Predictions of a model fitted to DFT.

formula & space group & functional & estimated bandgap energy [eV] \\
\hline
Cs2Ag2USe4 & C2/m & ML-r2SCAN+rVV10 & 0.58 \\
Ag2Fe3PdO8 (silver iron palladium oxide) & F-43m, #216 & ML-r2SCAN+U & 0.00 \\
Br6Ti8N9 & P-3m1 & ML-DFT-r2SCAN & 0.00 \\
U6Si2TeN & P21/c, #14 & ML-DFT-r2SCAN & 0.00 \\